Estimates, from a fitted model

For each compound: ML-estimated lattice constant a [Å]; ML-estimated thermal conductivity [W m⁻¹ K⁻¹]; ML-estimated atomic volume [Å³]; ML-estimated linear thermal expansion coefficient [10⁻⁶/K]; ML-estimated θ_D [K]
K3V3Se2O13 (P-62c): 8.76, 1.5, 15.5, 24.1, 300
Mo0.95Ti0.05Se2 (molybdenum titanium selenide) (P6_3/mmc): 3.250, 23, 20, 8.9, 250
Rb2CuF4 (rubidium copper fluoride) (I4/mmm): 4.738, 1.5, 17.2, 22.9, 250
SrZnSeF (P4/nmm): 4.081, 1.9, 19.7, 18.1, 280
Yb7InFe4Ge12 (ytterbium indium iron germanide) (P4/m): 9.87, 1.5, 18.8, 14.4, 270
MgZnSn2As4 (I-4): 5.934, 3.8, 26, 6.2, 270
Ti2InN0.4O0.6 (P6_3/mmc): 3.664, 5.9, 14.4, 11.1, 390
Na4RuH6 (sodium ruthenium hydride) (R-3c): 9.00, 2.3, 12.1, 34.5, 400
MnC2O4 (I41/amd): 7.27, 4.4, 11.0, 11.9, 450
Nb0.98Te0.02 (niobium telluride) (Im-3m): 3.348, 35, 18.2, 7.6, 270
As6O24SrZr4 (R-3): 9.35, 3.3, 15.7, 4.3, 400
Ni0.06Co0.94 (P63/mmc): 4.083, 90, 11.1, 13.1, 450
K0.05Li1.95S (potassium lithium sulfide) (Fm-3m): 5.985, 7.9, 16.0, 25.5, 550
Mn3Cu0.01Li0.99N0.95 (manganese copper lithium nitride) (Pm-3m): 3.972, 9, 11.5, 16.1, 480
Sr2NiClO2 (R-3m): 3.880, 2.5, 18.1, 15.0, 310
Pb3P3Se (Fd-3m): 10.80, 1.7, 26, 15.9, 170
Fe0.98Mg0.02CO3 (R-3c): 4.794, 4.3, 9.8, 11.7, 520
Ce-Rh-Ga compound Ce4RhGa (F-43m): 12.56, 0.9, 27, 13.9, 160
Au4B (I4/m): 7.56, 37, 15.3, 14.6, 150
ZrSnCl2 (Fm-3m): 4.151, 21, 24, 17.9, 230
Gd-Au-Sn compound GdAu6Sn6 (P6/mmm): 7.00, 17, 22, 16.0, 170
Cs3Sb2Br1.5I7.5 (P-3m1): 8.15, 0.27, 45, 36.0, 110
Cs0.5Rb0.5SbF6 (R-3): 8.36, 1.4, 17.7, 32.2, 160
Cd0.76Mg0.24O (cadmium magnesium oxide) (Fm-3m): 4.835, 6.4, 12.2, 13.5, 410
Sc0.84Nb0.16Fe2 (P63/mmc): 5.457, 14, 14.3, 12.3, 430
Y-Ga compound YGa3 (Pm-3m): 4.308, 47, 19.2, 17.8, 270
Ba-Li-Yb-In compound BaLiYbIn (F-43m): 7.85, 1.8, 33, 22.0, 160
Na2TeSe3O12 (P6_3): 7.64, 1.5, 14.4, 25.2, 280
Mn-In compound Mn3In10 (P6_3/mmc): 6.85, 12, 22, 20.8, 210
Zn0.87Cu0.13Cr2O4 (zinc copper chromium oxide) (Fd-3m): 8.39, 8.0, 10.3, 6.1, 550
Zr5Ge1.7Ga1.3 (P6_3/mcm): 8.02, 10, 19.8, 9.6, 350
Mo0.17Ta0.83Se2 (R3m): 3.529, 3.0, 22, 11.1, 210